ML-DFT-r2SCAN predicts that Y2RhSn2 (C2/m) has an estimated band gap of 0.00 eV.

ML-r2SCAN+rVV10 with HSE06 band edges gives Fm-3m Li2Te(110) on Pnma CaTiO3(001) a valence offset (film less substrate) of 2.75 eV.

ML-r2SCAN+U predicts that the iron aluminum titanium oxide FeAlTiO₅ (Pnnm) has a hole mass of 3.16 m_e.

ML-r2SCAN+D4 predicts that LiCo2O3(OH) (P21/c) has a shear modulus of 96 GPa.

ML-r2SCAN+U gives MgMnIn2O6 (P21/c) (at 300 K) an isotopically pure lattice thermal conductivity of 4.1 W/(m K).

ML-DFT-r2SCAN predicts that the (201) surface of RaPd3P2 (C2/m) has a work function of 3.12 eV.

ML-r2SCAN+D3 gives amorphous Te-Sb-As-Ga-Se (28 at.% Sb, 19 at.% As, 11 at.% Ga and 8 at.% Se, balance Te) (remark: a learned potential made the glass) a formation energy of -0.07 eV/atom.

ML-r2SCAN+rVV10 with HSE06 band edges gives kesterite-type Cu₂ZnSnS₄ (100)/C-type Lu₂O₃ (100) a valence offset (film less substrate) of 2.21 eV.